{"compound": "RbSrZn4P11", "space_group": "P4_2/mnm, No. 136", "system": "O on the P site (O_P)", "method": "ML-r2SCAN with HSE06 band edges", "remark": "further charges may be stable", "transition level above valence band (0/-1) [eV]": 1.16}
{"compound": "arsenic triselenide (As2Se3)", "space_group": "Pbcn, No. 60", "system": "vacant Se site (Va_Se)", "method": "ML-HSE", "remark": "further charges may be stable", "transition level above valence band (0/-1) [eV]": 1.17}
{"compound": "GaCr3Se5", "space_group": "C2/m, No. 12", "system": "Cr-on-Ga antisite (Cr_Ga)", "method": "ML-DD-RSH-CAM", "remark": "further charges may be stable", "transition level above valence band (0/-1) [eV]": 0.96}
{"compound": "NaAuS", "space_group": "C2/m, No. 12", "system": "Na-on-S antisite (Na_S)", "method": "ML-HSE", "remark": "further charges may be stable", "transition level above valence band (0/-1) [eV]": 1.76}
{"compound": "lithium orthogermanate (Li4GeO4)", "space_group": "P-1, No. 2", "system": "Al on the Ge site (Al_Ge)", "method": "ML-HSE", "remark": "further charges may be stable", "transition level above valence band (0/-1) [eV]": 1.57}
{"compound": "AgMg2GaS4", "space_group": "I-42m, No. 121", "system": "Ge on the S site (Ge_S)", "method": "ML-DD-RSH-CAM", "remark": "further charges may be stable", "transition level above valence band (0/-1) [eV]": 2.90}
{"compound": "C18H17IO3", "space_group": "P2_1, No. 4", "system": "I-on-H antisite (I_H)", "method": "ML-r2SCAN with HSE06 band edges", "remark": "further charges may be stable", "transition level above valence band (0/-1) [eV]": 3.22}
{"compound": "FeSi4As4", "space_group": "P1, No. 1", "system": "Ga on the As site (Ga_As)", "method": "ML-r2SCAN with HSE06 band edges", "remark": "further charges may be stable", "transition level above valence band (0/-1) [eV]": 0.88}
{"compound": "calcium peroxide (CaO2)", "space_group": "C2/c, No. 15", "system": "interstitial H atom (H_i)", "method": "ML-r2SCAN with HSE06 band edges", "remark": "further charges may be stable", "transition level above valence band (0/-1) [eV]": 1.53}
{"compound": "In4AsP3", "space_group": "Amm2, No. 38", "system": "Si on the P site (Si_P)", "method": "ML-r2SCAN+rVV10 with HSE06 band edges", "remark": "further charges may be stable", "transition level above valence band (0/-1) [eV]": 0.04}
{"compound": "Cu2ZnGeTe4", "space_group": "I-42m, No. 121", "system": "Cu-on-Zn antisite (Cu_Zn)", "method": "ML-r2SCAN+rVV10 with HSE06 band edges", "remark": "further charges may be stable", "transition level above valence band (0/-1) [eV]": 0.01}
{"compound": "Na3Ag3W2O6F6", "space_group": "R-3", "system": "Nb on W's site", "method": "ML-HSE", "remark": "further charges may be stable", "transition level above valence band (0/-1) [eV]": 0.90}
{"compound": "Ga4C2SeS", "space_group": "I-4, No. 82", "system": "C-on-S antisite (C_S)", "method": "ML-HSE", "remark": "further charges may be stable", "transition level above valence band (0/-1) [eV]": 0.28}
{"compound": "Ca3Al3NbSi2O14", "space_group": "P321", "system": "W on Nb's site", "method": "ML-HSE", "remark": "further charges may be stable", "transition level above valence band (0/-1) [eV]": 4.83}
{"compound": "calcium pyrotantalate (Ca2Ta2O7)", "space_group": "C2/m, No. 12", "system": "Nb on the Ta site (Nb_Ta)", "method": "ML-DD-RSH-CAM", "remark": "further charges may be stable", "transition level above valence band (0/-1) [eV]": 6.79}
{"compound": "TlGdSiS4", "space_group": "P2_1, No. 4", "system": "N on the S site (N_S)", "method": "ML-HSE", "remark": "further charges may be stable", "transition level above valence band (0/-1) [eV]": 0.67}
{"compound": "La2Si2O7", "space_group": "C2/m", "system": "Ta on La's site", "method": "ML-HSE", "remark": "further charges may be stable", "transition level above valence band (0/-1) [eV]": 5.83}
{"compound": "TiFeRuSi", "space_group": "F-43m, No. 216", "system": "Nb on the Si site (Nb_Si)", "method": "ML-r2SCAN with HSE06 band edges", "remark": "further charges may be stable", "transition level above valence band (0/-1) [eV]": 0.80}
{"compound": "Na2HfSi2O7", "space_group": "P-1", "system": "Rh on Hf's site", "method": "ML-HSE", "remark": "further charges may be stable", "transition level above valence band (0/-1) [eV]": 1.99}
{"compound": "AgCu2PS4", "space_group": "Pmn2_1, No. 31", "system": "Ba on the Ag site (Ba_Ag)", "method": "ML-HSE", "remark": "further charges may be stable", "transition level above valence band (0/-1) [eV]": 2.04}
{"compound": "Ti3PbO8", "space_group": "P-43m, No. 215", "system": "Al on the Ti site (Al_Ti)", "method": "ML-r2SCAN with HSE06 band edges", "remark": "further charges may be stable", "transition level above valence band (0/-1) [eV]": 0.79}
{"compound": "La4Lu2O9", "space_group": "P2_1/c, No. 14", "system": "Lu-on-La antisite (Lu_La)", "method": "ML-r2SCAN with HSE06 band edges", "remark": "further charges may be stable", "transition level above valence band (0/-1) [eV]": 5.14}
{"compound": "Ca5Ge3O11", "space_group": "P-1", "system": "Li on Ca's site", "method": "ML-r2SCAN with HSE06 band edges", "remark": "further charges may be stable", "transition level above valence band (0/-1) [eV]": 1.45}
{"compound": "C16H6O8Gd2", "space_group": "C2/m", "system": "O vacancy", "method": "ML-r2SCAN+rVV10 with HSE06 band edges", "remark": "further charges may be stable", "transition level above valence band (0/-1) [eV]": 3.62}